Estimates, from a fitted model

# ML-estimated Debye temperature Θ_D [K]; ML-estimated enthalpy of formation [eV atom⁻¹]; ML-estimated thermal conductivity k [W/(m K)]
AuPb3Sr2 = 151 -0.59 10.4
IrFe₄Ga₆LuTb₂ = 311 -0.51 6.7
Yb₉Mg₄Bi₉ intermetallic = 163 -0.8 1.22
Sr2Co2Au5 = 181 -0.36 9.0
W₂Pd₃ intermetallic = 354 -0.04 33.9
C₀.₈Al₀.₂ = 772 0.22 65
potassium sulfide KS₂ = 213 -0.80 1.28
erbium scandium iron germanide ErScFe₃.₂Ge₀.₈ = 343 -0.40 3.02